At the ML-r2SCAN meta-GGA level, I in Al at 850 K shows a free energy of solute segregation to grain boundaries of -1.76 eV.